According to ML-r²SCAN, EuCr2 in Cmcm has a reflectivity at 650 nm of 49.6 %.

At the ML-r²SCAN level, Dy6Mn2InAgS14 in P21 shows a phonon free energy F_ph(50 K) of 33.8 meV/atom.

At the ML-r²SCAN+rVV10 level, Fr2Sb3 in Fmmm shows a m_h* (DOS) of 0.66 m_e.

According to ML-r²SCAN+rVV10 shifted to the HSE06 gap, Sr2AgBiSe4 in P2/m has an estimated onset energy in excess of the band gap E_g of 0.570 eV.

At the ML-HSE level, Ba3La9Re2O21 in P21/c shows an electronic polarisability of 64.7 Å³ per formula unit.

At the ML-r²SCAN level, HfNb3Cr8 in P3m1 shows a Young's modulus E of 199 GPa.

According to ML-r²SCAN, Sr7Ti(BO3)6 in R-3 has a highest LO frequency of the IR-active modes of 1358 cm⁻¹.

According to ML-r²SCAN, Zr2Au2Sn in P42/mnm has a spectral extent of optical hyperbolicity of 0.000 eV.

At the ML-r²SCAN level, Ca3Co8Rh in R-3m shows a spin polarization P at the Fermi energy of -59 %.

According to ML-r²SCAN+SOC, LaSc(BO3)2 in P1 has a conduction-electron spin splitting of 4.4 meV.

According to ML-r²SCAN+rVV10, Co4AlAs3 in P-6m2 has a maximum local moment m_max of 0.66 μB.

According to ML-r²SCAN, Au4MnAl3 in Pmmm has a Θ_CW of 49 K.